Machine-learning estimates for real and hypothetical materials (not calculations):

We ran ML-r²SCAN+rVV10 and r²SCAN on Be2ZnSi3Se6S3 [P-1] and found that its hole polaron effective mass is 1.21 m_e.
When Sc13Pt3 [Amm2] is calculated with ML-DFT (r2SCAN), the Debye temperature is 286 K.
We ran ML-DFT (r2SCAN) on As1 Cd1 Cu1 H1 O5 [Pnma, #62] and found that its electron effective mass for density of states calculations is 7.7 m_e.
When an interstitial H atom (H_i) in Pt1 S1 [P42/m, #84] (growth conditions giving the lowest defect formation energy) is calculated with ML-r²SCAN with HSE06 band edges (remark: further charges may be stable), the E_f(q = +1, EF = E_VBM) is 0.04 eV.
We ran ML-r²SCAN with HSE06 band edges on an interstitial H atom (H_i) in F6 Li1 Sb1 [R-3, #148] (growth conditions giving the lowest defect formation energy) (remark: further charges may be stable) and found that its E_f(q = 0, EF = E_VBM) is 2.14 eV.
We ran ML-DFT (r2SCAN) on As1 Cu11 [P4/mmm, #123] and found that its d(log moment)/d(log volume) is 1.58.
When Br10 Cs4 O1 W2 [P-1, #2] is calculated with ML-r²SCAN+rVV10, the second-order elastic constant C13 is 9 GPa.
When La2Ag3In5 [Cmc21] is calculated with ML-DFT (r2SCAN), the ħω_p,min is 1.87 eV.
When Ni2AsS4 [Fd-3m] is calculated with ML-r²SCAN+U, the imaginary part of the interband dielectric function at 0.5 eV is 36.5.
When La5AlS4 [I4/m] is calculated with ML-r²SCAN+rVV10, the volume-normalised absorption cross-section of a small spherical particle in water over 700–1350 nm is 11.1 μm²/μm³.
We ran ML-DFT (r2SCAN) on Ir1 Pd1 Zn4 [C2/m, #12] and found that its mean imaginary part of the interband dielectric function from 800 to 2500 nm is 26.0.
We ran ML-r²SCAN+rVV10 with HSE06 band edges on I4/mmm NbGa3(101) on R-3c Ga2O3(0001) (remark: this method failed a lab check) and found that its hole injection barrier is 3.62 eV.